Estimates from a network trained on simulations for known or invented materials

## Mg2SnSiP4 (I-4), Sb atom occupying a Sn lattice site
ML-r2SCAN with HSE06 band edges results
remark: further charges may be stable
transition level above valence band (0/-1): 2.07 eV